Estimates for ideal, clean interfaces

ML-predicted r²SCAN+rVV10 predicts that Im-3m Ir3Ge7(100) on Fm-3m Pt(100) has a work of separation of 4.01 J/m^2. ML-predicted r²SCAN+rVV10 predicts that P-3m1 Ti2O(01-11) on P-6m2 ZrTe(10-11) has a work of separation of 2.29 J/m^2. ML-predicted r²SCAN+rVV10 predicts that the fcc copper(110)/rhombohedral La2GeI2(0001) interface (remark: this method failed a lab check: work of separation) has a work of separation of 0.55 J/m^2. ML-predicted r²SCAN+rVV10 predicts that lead(001) on top of Ta-ended ε-Fe2N-structured ditantalum nitride (0001) (remark: this method has passed no lab check, and failed one on pairs that react) has a work of separation of 2.56 J/m^2. ML-predicted r²SCAN+rVV10 predicts that P-3m1 PdTe2(0001) on Im-3m Ta(100) has a work of separation of 2.86 J/m^2. ML-predicted r²SCAN+rVV10 gives C2/c MgGeO3(11-1) on Fm-3m CaF2(111) a work of separation of 0.92 J/m^2. ML-predicted r²SCAN+rVV10 gives the NiAs-type rhodium monotelluride (10-10)/orthorhombic RbO(011) interface (remark: this method failed a lab check: work of separation) a work of separation of 0.34 J/m^2. ML-predicted r²SCAN+rVV10 gives the B2 ErMg(110)/rhombohedral NaScO2(10-11) interface (remark: this method failed a lab check: work of separation) a work of separation of 1.29 J/m^2. ML-predicted r²SCAN+rVV10 gives the orthorhombic Ru5Si3(010)/orthorhombic silicon diselenide (110) interface (remark: this method failed a lab check: work of separation) a work of separation of 1.19 J/m^2. ML-predicted r²SCAN+rVV10 predicts that the orthorhombic Ti3B4(001)/cubic potassium bromide (110) interface (remark: this method failed a lab check: work of separation) has a work of separation of 0.47 J/m^2. ML-predicted r²SCAN+rVV10 predicts that iridium(111) on top of molybdite-structured molybdenum trioxide (100) (remark: this method failed a lab check: a work of adhesion's change between two substrates) has a work of separation of 1 J/m^2. ML-predicted r²SCAN+rVV10 predicts that the orthorhombic Bi2GeO5(110)/hexagonal gallium nitride (11-20) interface has a work of separation of 0.9 J/m^2.